Machine-learning estimates, not calculations

- Pbam Ti9Se2(100) on Immm Nb3B4(001): ML-r2SCAN+rVV10 work of separation 4.5 J/m²
- LaCuO3(10-14) [R-3c] with a Rh(100) [Fm-3m] overlayer: ML-r2SCAN+rVV10 work of separation 3 J/m²
- Ru(10-10) [P63/mmc] with a La10Si8O3(10-10) [P6/mmm] overlayer: ML-r2SCAN+rVV10 work of separation 3.9 J/m²
- interface between TiN(001) and Al-terminated Ti3AlC2(0001): ML-r2SCAN+rVV10 (remark: this method has passed no lab check, and failed one on pairs that react) work of separation 1.4 J/m²